formula  space group  system  method  remark  result
F12GaInSn3Y5  P4_2/nnm, no. 134  -  ML-r²SCAN  -  plasma frequency 2.91 eV
Ca3O4  P2/m  -  ML-HSE06  -  estimated band gap 4.95 eV
Cu2O4Pb  P4/mnc, no. 128  -  ML-r²SCAN  -  shear modulus 32.4 GPa
Fe5O18Sr4Te3  C2/c, no. 15  -  ML-r²SCAN+U  -  hole mass 8.4 m_e
ML PdS2/ZrC (100) interface  -  -  ML-r²SCAN+rVV10  -  unrelaxed work of separation 0.81 J/m²
TaTe5Zr4  C2/m, no. 12  tantalum–tellurium anti-site defect pair, charge: 0  ML-r²SCAN  -  energy to exchange two nearby atoms 3.68 eV
amorphous In65Si26Ir9 oxide  -  -  ML-r²SCAN+rVV10  a learned potential made the glass  Young's modulus 93 GPa
In2AlN3  Imm2  interstitial In, in the growth that favours it most  ML-r²SCAN with HSE06 band edges  further charges may be stable  formation energy with Fermi level in mid gap 3.64 eV